Estimates for ideal, clean interfaces

Within ML-predicted r²SCAN+rVV10, NiSi(001) [Pnma] with a MgB2(10-10) [P6/mmm] overlayer is found to have a work per unit area to separate the interface into two free surfaces of 3.15 J m-2.

Within ML-predicted r²SCAN+rVV10, MgF2(100) [P4_2/mnm] with a MoSi2(101) [I4/mmm] overlayer (remark: this method failed a lab check: work of separation) is found to have a work per unit area to separate the interface into two free surfaces of 0.29 J m-2.

Within ML-predicted r²SCAN+rVV10, I4/mmm PbF4(001) on F-43m CdSe(110) is found to have a work per unit area to separate the interface into two free surfaces of 0.66 J m-2.

TiO2(101) [I4_1/amd] with a HfSiO4(101) [I4_1/amd] overlayer was studied in ML-predicted r²SCAN+rVV10, where its work per unit area to separate the interface into two free surfaces equals 1.34 J m-2.

Within ML-predicted r²SCAN+rVV10, NbTe4(100) [P4/mcc] with a Mo(100) [Im-3m] overlayer is found to have a work per unit area to separate the interface into two free surfaces of 2.63 J m-2.

Pt(001) on top of SrMoO4(001) (scheelite structure) was studied in ML-predicted r²SCAN+rVV10 (remark: this method failed a lab check: a work of adhesion's change between two substrates), where its reversible work per unit area to separate the interface into two free surfaces equals 0.82 J m-2.

Within ML-predicted r²SCAN+rVV10, P63/mmc AuSn(10-11) on P41212 TeO2(101) (remark: this method failed a lab check: work of separation) is found to have a work per unit area to separate the interface into two free surfaces of 0.63 J m-2.

Within ML-predicted r²SCAN+rVV10, Fm-3m Ag(100) on I-42m Cu2ZnSiTe4(110) (remark: this method failed a lab check: work of separation) is found to have a work per unit area to separate the interface into two free surfaces of 0.97 J m-2.

Within ML-predicted r²SCAN+rVV10, Ir(111) on top of Mo-terminated Mo2B(001) (CuAl2 structure) (remark: this method has passed no lab check, and failed one on pairs that react) is found to have a reversible work per unit area to separate the interface into two free surfaces of 5.82 J m-2.

Within ML-predicted r²SCAN+rVV10, HfW2(111) [Fd-3m] with a MgPd(100) [Pm-3m] overlayer is found to have a work per unit area to separate the interface into two free surfaces of 4.42 J m-2.

Within ML-predicted r²SCAN+rVV10, Ca(111) on top of B-terminated MgB2(0001) (aluminium diboride structure) (remark: this method has passed no lab check, and failed one on pairs that react) is found to have a reversible work per unit area to separate the interface into two free surfaces of 3.53 J m-2.

Within ML-predicted r²SCAN+rVV10, I41md TaAs(103) on Cmcm BaPd(111) is found to have a work per unit area to separate the interface into two free surfaces of 1.57 J m-2.